| formula | symmetry | method | phonon cut-off frequency ν_max [cm⁻¹] |
|---|---|---|---|
| K₃Ga(PO₄)₂ | P3̄ | ML-r2SCAN meta-GGA | 1190 |